| formula | symmetry | functional | universal anisotropy index |
|---|---|---|---|
| C12H10CoN2O6 | C2/c | ML-r²SCAN+rVV10 | 5 |
| nickel hexafluorosilicate | P-1 | ML-DFT (r2SCAN) | 2.7 |
| La3ScO6 | R-3 | ML-DFT (r2SCAN) | 0.28 |
| CuScHfS4 | Imma | ML-DFT (r2SCAN) | 0.24 |
| CaLaNb | P63/mmc | ML-DFT (r2SCAN) | 0.6 |
| Y5Hf3Zn6Ir2Au2 | R-3 | ML-DFT (r2SCAN) | 0.5 |
| La2Zn4Sn2BiPb | P4mm | ML-DFT (r2SCAN) | 0.6 |
| CaPdGa4 | F-43m | ML-DFT (r2SCAN) | 0.14 |
| Hf12VIn2Ga2Co | R-3m | ML-DFT (r2SCAN) | 0.3 |
| BaTaAu2 | R-3m | ML-DFT (r2SCAN) | 1.7 |
| UCd | Pnma | ML-DFT (r2SCAN) | 0.8 |
| Cd2GeSe4 | I-42m | ML-DFT (r2SCAN) | 1.5 |
| scandium oxyorthosilicate | Pnnm | ML-DFT (r2SCAN) | 0.3 |
| LiPd2Se3 | P-3m1 | ML-DFT (r2SCAN) | 1.7 |
| Zr2MoGa2 | P4/mbm | ML-DFT (r2SCAN) | 0.4 |
| Zr9Sn3C8 | R-3m | ML-DFT (r2SCAN) | 0.13 |